Note: every value here is a machine-learned estimate of the named method's result; none was calculated or measured. Some random noise has been added.

The value we adopt for the estimated HSE06 defect binding energy (pair and separate parts all uncharged, positive means bound) of a pair of adjacent defects in Si2N2O (Cmc21) comprising As at a site normally held by O and the Sc-on-Si substitution is 0.4 eV.
As for the Te_Si substitutional defect where Cu3Se2 meets Si(110) (remark: an idealized interface), the interface segregation energy (lowest-energy interface site minus semiconductor bulk site) with estimated r2SCAN comes out at about -2.30 eV.
Estimated work of separation (relaxed, with the impurity staying on whichever surface gives the lower energy) for the interface between Cu(111) and rock salt-type LiF(110) containing 8.1e14 atoms/cm² of S (remark: this method failed a lab check: a work of adhesion's change between two substrates) (estimated r2SCAN+rVV10): 0.38 J/m².
With estimated HSE06, the pairwise binding energy for the 1NN complex of an extra Pd atom between lattice sites with substitutional Sb on the Te site in zinc-blende ZnTe (remark: all defects neutral) is 1.8 eV.
At the estimated HSE06 level, the pair binding strength (energy by which the neutral pair lies below its separate neutral constituents) for a complex of the Si monovacancy and the Ag_i defect at nearest-neighbour separation in SiC (P63mc) is 9.2 eV.
With estimated HSE06, the incremental interstitial binding energy for the Ti interstitial bound to the BeV complex in germanium (remark: all defects neutral) is 3.3 eV.
The work of separation (relaxed, with the impurity staying on whichever surface gives the lower energy) that estimated r2SCAN+rVV10 assigns to an overlayer of TiAl(101) on ZrO2-ended cubic perovskite-type BaZrO3(001) with 9.7e14 atoms/cm² of N at the buried interface (remark: this method failed a lab check: a work of adhesion's change between two substrates) is about 1.56 J/m².
Note on an interstitial vanadium atom paired with one Li atom in an interstitial position at nearest-neighbour distance in SiGe, ordered as zinc blende (the real alloy is random) (remark: all defects neutral): defect-defect binding energy with estimated HSE06 is about 1.30 eV.
For the Li-on-Mo substitution and N on the S sublattice side by side in bulk 2H-MoS2, we find the estimated HSE06 pair binding energy (energy of the isolated neutral defects minus that of the neutral pair) to be about 0.32 eV.
For the interfacial work of separation for Ir(111) deposited over 1.0e15 atoms/cm² of Cl on ReB2(10-10) (rhenium diboride structure) (remark: this method has passed no lab check, and failed one on pairs that react), the estimated r2SCAN+rVV10 value is about 0.3 J/m².
Within the estimated HSE06 approximation, the pair dissociation energy (energy needed to split the neutral pair into isolated neutral defects) for Si2N2O (Cmc21) containing one Ta atom in an interstitial position and the Cr_N substitutional defect as nearest neighbours takes the value about 5.01 eV.
